Compound & Space group & Theory & Result \\
\hline
CaCoIrSi2 & I-4m2 & ML-r2SCAN & plasma frequency 4.12 eV \\
orthorhombic AgCo2Y6 & No. 71 & ML-r2SCAN & estimated band gap 0.00 eV \\